| formula | symmetry | method | result |
|---|---|---|---|
| tetragonal Ta₄CrNi | P4/mmm | ML-DFT (r2SCAN) | elastic constant C66 68.7 GPa |
| orthorhombic TiSbO₄ | P2₁2₁2₁ | ML-r2SCAN+U | estimated a_V (lowest direct gap) -0.11 eV |
| InGa3O6 | C2 | ML-r2SCAN shifted to the HSE06 gap | ideal solar cell efficiency for a 0.5 μm thick absorber with direct absorption only 0.5 % |
| monoclinic WPd₃ | Cm | ML-DFT (r2SCAN) | elastic constant C13 153 GPa |
| cubic Nb₉Mo₇ | Pm3̄m | ML-DFT (r2SCAN) | transverse sound velocity 2.75 km/s |
| tetragonal Mg₂LiSn₂ | I4̄ | ML-DFT (r2SCAN) | K/G 2.40 |
| monoclinic Ti₅TaB₃ | C2/m | ML-DFT (r2SCAN) | average sound velocity 4.72 km/s |
| monoclinic Y₂In₂Sn | C2 | ML-DFT (r2SCAN) | Im ε_inter at ħω = 0.75 eV 41.0 |